Estimates from a network trained on simulations for known or invented materials (not simulated directly):

With ML-r²SCANh, we obtain for CrF<sub>2</sub>O<sub>3</sub>Zn (P4<sub>2</sub>/m, #84) a static k value of 8.4.
With ML-r²SCAN+U and HSE06, we obtain for FeO<sub>8</sub>PaSi<sub>2</sub> (I-4m2, #119) a static k value of 20.0.
Calculations on K<sub>2</sub>NpO<sub>6</sub>Sr<sub>2</sub> (C2/m, #12) with ML-r2SCAN yield a static k value of 9.7.
Calculations on CsLaTe<sub>3</sub>Zn (Cmcm, #63) with ML-r²SCAN and r²SCAN+rVV10 yield a static k value of 11.2.